Throughout this document, values are a machine-learned model's estimates of what the named functional would produce, not calculations or measurements. Some random noise has been added.

Estimated segregation energy (negative when the best interface site is more stable than a site inside the semiconductor) for P substituting for Si located at the Si(001)/Hf3Si2 boundary (remark: an idealized interface) (ML-r2SCAN): -1.0 eV.
What does ML-r2SCAN give for the segregation energy per dopant atom of Al occupying one Si site where Ta5Si3 meets Si(111) (remark: an idealized interface)? about -1.2 eV.
The predicted segregation energy (energy change on moving the dopant from inside the semiconductor to its most stable interface site) for Sn on a host lattice site at the boundary between Si(110) and a film of ZrVSi (relaxed from COD 9008332) (remark: an idealized interface), using ML-r2SCAN, is about -0.52 eV.
Applied to Er (hcp) on Si(001) with In at a site normally held by Si at the interface (remark: an idealized interface), ML-r2SCAN gives the segregation energy (negative when the best interface site is more stable than a site inside the semiconductor) as -1.91 eV.
If you need the segregation energy per dopant atom for a single As atom replacing Si placed at the amorphous Hf0.5Zr0.5O1.45N0.36-on-Si(001) interface (remark: an idealized interface; a learned potential made the glass), ML-r2SCAN gives -0.7 eV.
Note that the ML-r2SCAN interfacial dopant segregation energy for P on a host lattice site at the buried interface of amorphous Zn0.7Zr0.3O1.3-covered Si(001) (remark: an idealized interface; a learned potential made the glass) is about -0.9 eV.
If ML-r2SCAN is used for the Sn (white tin)/Si(111) heterointerface hosting an interstitial Cl atom (remark: an idealized interface), the resulting bulk-to-interface segregation energy is -2.9 eV.
The ML-r2SCAN result for the interface segregation energy (lowest-energy interface site minus semiconductor bulk site) of Ga at a site normally held by Si located at the Si(110)/TaGe2 boundary (remark: an idealized interface) is about -1.3 eV.
